Machine-learning estimates, not calculations

crystal; space group; system; functional; remark; result
ZnGaInO4; P2/m, monoclinic; Ca–N defect pair (CaGa–NO), ordered mixed crystal; estimated hybrid DFT (HSE06); -; pair binding energy for (Ca_{Ga}–N_{O})′′ from Ca_{Ga}′ + N_{O}′ (positive if bound) -0.92 eV
garnet Al5Y3O12; -; Fe_{i} diffusion, neutral; ML-estimated DFT (r2SCAN); -; migration barrier 0.59 eV
wurtzite BeO; -; Fe_{i} diffusion, +2 charge state; ML-DFT (r2SCAN); -; migration barrier 1.47 eV
3C-SiC; F-43m, cubic; Ba–Ge defect pair (BaC–GeSi); estimated hybrid DFT (HSE06); -; pair binding energy for Fermi energy at the valence band edge (positive if bound) 0.27 eV
ordered Hf0.5Zr0.5O2; Pc, monoclinic; Ca–N defect pair (CaZr–NO), ordered mixed crystal; ML-hybrid DFT (HSE06); shallow levels aren't counted; charge-state transition level (3+/2+) referenced to the VBM 1.41 eV
ZnSe; -; F–Si defect pair (FSe–SiZn); ML-predicted hybrid DFT (HSE06); shallow levels aren't counted; charge-state transition level (3+/1+) referenced to the VBM 1.1 eV
orthorhombic NiSi; -; Ga–vacancy pair moving on the Ni sublattice; ML-estimated DFT (r2SCAN); -; migration barrier 2.45 eV
rhombohedral AlLaO3; -; Pd_{i} diffusion, +2 charge state; ML-estimated DFT (r2SCAN); -; migration barrier 2.33 eV
rock-salt ZrN; -; Cu–vacancy pair moving on the N sublattice; ML-DFT (r2SCAN); -; migration barrier 3.61 eV
GaN; -; C–La defect pair (CN–LaGa); estimated hybrid DFT (HSE06); shallow levels aren't counted; charge-state transition level (3+/1+) referenced to the VBM 0.34 eV
AlN; P63mc; Ga migration by the interstitial mechanism, wurtzite, charge -1; estimated hybrid DFT (HSE06); -; migration barrier 1.24 eV
fluorite-type NiSi2; -; Zn–vacancy pair moving on the Si sublattice; ML-predicted DFT (r2SCAN); -; migration barrier 1.75 eV
Au; -; vanadium–vacancy pair moving on the Au sublattice; ML-estimated DFT (r2SCAN); -; migration barrier 0.71 eV
alpha-quartz SiO2; P3221; As on Si's site next to interstitial K; surrogate hybrid DFT (HSE06); -; pair binding energy for (As_{Si}–K_{i})•• from As_{Si}• + K_{i}• (positive if bound) -1.13 eV
HfSiO4; I41/amd, tetragonal; Al–vacancy defect pair (AlHf–VO); ML-predicted hybrid DFT (HSE06); shallow levels aren't counted; charge-state transition level (3−/4−) under the CBM 0.13 eV
ceria (CeO2); Fm-3m; C on O's site next to N on O's site; ML-estimated hybrid DFT (HSE06); -; pair binding energy for (C_{O}–N_{O})••• from C_{O}•••• + N_{O}′ (positive if bound) 2.43 eV
Si; -; Cl–Fe defect pair (Cl_{i}–Fe_{i}); ML-predicted hybrid DFT (HSE06); shallow levels aren't counted; charge-state transition level (1+/0) referenced to the VBM 0.98 eV
ZnS; F-43m; Pt migration by the interstitial mechanism, zinc-blende, charge +2; ML-predicted DFT (r2SCAN); -; migration barrier 0.97 eV
sinoite (Si2N2O); -; P–Ti defect pair (PO–TiSi); ML-hybrid DFT (HSE06); -; pair binding energy for (P_{O}–Ti_{Si})••• from P_{O}•• + Ti_{Si}× + h⁺ (positive if bound) 1.69 eV
rutile (TiO2); -; As–Sb defect pair (AsO–SbTi); estimated hybrid DFT (HSE06); shallow levels aren't counted; charge-state transition level (6+/4+) referenced to the VBM 1.73 eV
Ni; -; F–vacancy pair moving on the Ni sublattice; ML-estimated DFT (r2SCAN); -; migration barrier 0.97 eV
cubic In2O3; -; Ba–N defect pair (BaIn–NO); ML-predicted hybrid DFT (HSE06); shallow levels aren't counted; charge-state transition level (1+/0) referenced to the VBM 2.23 eV
zircon-type ZrSiO4; -; Hf_{i} diffusion, +4 charge state; ML-hybrid DFT (HSE06); -; migration barrier 1.18 eV
Ge; -; Mo_{i} diffusion, +2 charge state; estimated DFT (r2SCAN); -; migration barrier 1.01 eV